Machine-learning estimates, not calculations

| formula | space group | system | functional | remark | result |
|---|---|---|---|---|---|
| rhombohedral LaAlO3 | R-3c | lanthanum interstitial adjacent to a zirconium-on-aluminum substitution | ML-HSE06 | - | binding energy of the complex (neutral pair from neutral constituents, > 0 is attractive) 0.56 eV |
| cubic Sc2O3 | Ia-3 | magnesium-on-scandium substitution adjacent to a cadmium-on-scandium substitution | estimated HSE06 | shallow levels aren't counted | charge-state transition level (2-/-) referenced to the VBM 1.35 eV |
| β-Ga2O3 | - | iron interstitial adjacent to a strontium-on-gallium substitution | ML-estimated HSE06 | - | binding energy of the complex (Fermi energy at mid-gap, > 0 is attractive) 0.99 eV |
| 4H-SiC | - | vanadium-on-silicon substitution adjacent to a hydrogen-on-carbon substitution | surrogate HSE06 | shallow levels aren't counted | charge-state transition level (0/+) under the CBM 2.81 eV |
| o-HfO2 | Pca2_1 | hafnium divacancy | estimated HSE06 | - | binding energy of the complex (V(Hf)′ + V(Hf)′ → (V(Hf)-V(Hf))′′, > 0 is attractive) 1.39 eV |
| diamond (C) | - | potassium interstitial adjacent to a substitutional phosphorus atom | estimated HSE06 | shallow levels aren't counted | charge-state transition level (+/2+) referenced to the VBM 3.34 eV |
| bixbyite In2O3 | Ia-3 | sodium interstitial adjacent to a strontium-on-indium substitution | ML-estimated HSE06 | shallow levels aren't counted | charge-state transition level (0/+) referenced to the VBM 0.35 eV |
| alpha-Al2O3 | - | copper interstitial adjacent to a zirconium-on-aluminum substitution | ML-predicted HSE06 | shallow levels aren't counted | charge-state transition level (3+/4+) referenced to the VBM 0.38 eV |
| Ti | P6_3/mmc | vacancy-assisted diffusion of substitutional oxygen on titanium sites, hcp | ML-predicted r²SCAN | - | migration barrier 1.31 eV |
| wurtzite GaN | - | tantalum-on-gallium substitution adjacent to an oxygen-on-nitrogen substitution | ML-estimated HSE06 | - | binding energy of the complex (neutral pair from neutral constituents, > 0 is attractive) 0.28 eV |
| zinc-blende GaAs | F-43m | tin-on-gallium substitution adjacent to a selenium-on-arsenic substitution | ML-estimated HSE06 | shallow levels aren't counted | charge-state transition level (0/2+) referenced to the VBM 1.03 eV |
| beta-Si3N4 | - | tin-on-silicon substitution adjacent to a lanthanum-on-silicon substitution | surrogate HSE06 | shallow levels aren't counted | charge-state transition level (-/0) referenced to the VBM 1.41 eV |